# Values estimated by a neural network for real and hypothetical materials (not first-principles results)

orthorhombic intermetallic KPtAg (Imma); ML-r²SCAN; bulk modulus: 75 GPa
orthorhombic FeCuNi<sub>2</sub>Sn<sub>3</sub>Au<sub>2</sub> (Pnma); ML-r²SCAN+rVV10; bulk modulus: 126 GPa